A fitted model's guesses for materials that may not exist (not calculations).

crystal & symmetry & case & functional & remark & result \\
\hline
SrPd2In & Pna21 & - & ML-r²SCAN & - & Drude plasma frequency 3.56 eV \\
SnZnCuO$_{4}$ & #74 & - & ML-r²SCAN & - & electron effective mass 1.32 m0 \\
junction between In$_{0.75}$Al$_{0.1875}$Ga$_{0.0625}$As and In$_{0.25}$Al$_{0.375}$Ga$_{0.375}$As, pseudomorphic on GaAs$_{0.8125}$Sb$_{0.1875}$(001) & - & - & ML-HSE06 + SOC & this method failed a lab check & CBO (In$_{0.25}$Al$_{0.375}$Ga$_{0.375}$As − In$_{0.75}$Al$_{0.1875}$Ga$_{0.0625}$As) 0.43 eV \\
Al$_{14}$H$_{24}$Bi$_{2}$ & #12 & - & ML-HSE & - & estimated energy gap 2.05 eV \\
Ti$_{3}$Pb$_{2}$O$_{8}$ & #12 & substitutional Fe on the Ti site (FeTi), at the allowed chemical potentials that minimize its formation energy & ML-r2SCAN+rVV10 with HSE06 band edges & further charges may be stable & energy of defect formation with the Fermi level at the gap centre -0.10 eV \\
C11H13N5O5 & F-43m & - & ML-r2SCAN+rVV10 & - & hole effective mass 12.5 m0 \\
ReTm$_{2}$B$_{6}$ & #55 & - & ML-r²SCAN & 4f levels left out & estimated energy gap 0.00 eV \\
Ir (111)/MgTiO$_{3}$ (10$\bar{1}$4) (ilmenite type) stack & - & - & ML-r2SCAN+rVV10 with HSE06 band edges & - & n-type Schottky barrier 1.64 eV \\
a-V$_{10}$Ge$_{11}$Si$_{20}$S$_{59}$ (at.%) & - & - & ML-r2SCAN+rVV10 & a learned potential made the glass & density (d) 2.53 g/cm^3 \\
a-SiO$_{2}$/CeO_x/a-HfO$_{2}$ (3.6×10¹⁴ Ce atoms/cm² in the interlayer) & - & - & ML-r²SCAN & a learned potential made the glass; this method failed a lab check; the HfO2 is largely crystalline & gate threshold voltage shift -0.486 V \\
CaIn$_{2}$O$_{4}$ (calcium indate) & #14 & (001) surface plane & ML-r²SCAN & - & surface formation energy 1.23 J/m2 \\
a-Al$_{2}$O$_{3}$–SiO$_{2}$–CaO (58.7 mol% Al$_{2}$O$_{3}$, 36.5 mol% SiO$_{2}$, 4.8 mol% CaO) & - & - & ML-r2SCAN+rVV10 & a learned potential made the glass & density (d) 2.93 g/cm^3 \\
Nb$_{2}$Ba$_{2}$O$_{7}$ (310) & #12 & - & ML-r²SCAN & - & valence band maximum below the vacuum level 6.19 eV \\
HfOS (hafnium oxysulfide) & #198 & substitutional F on the S site (FS) & ML-HSE & further charges may be stable & (+1/0) donor level above the valence band 3.95 eV \\
junction between GaAs$_{0.4375}$Sb$_{0.5625}$ and In$_{0.25}$Ga$_{0.75}$As, pseudomorphic on InP(001) & - & - & ML-HSE06 + SOC & this method failed a lab check & CBO (In$_{0.25}$Ga$_{0.75}$As − GaAs$_{0.4375}$Sb$_{0.5625}$) -0.43 eV \\
monoclinic MoO$_{2}$ (010)/rhombohedral MgCN$_{2}$ (01$\bar{1}$2) interface, fit 2 & - & - & ML-r2SCAN+rVV10 with HSE06 band edges & this method failed a lab check & n-type Schottky barrier 3.70 eV \\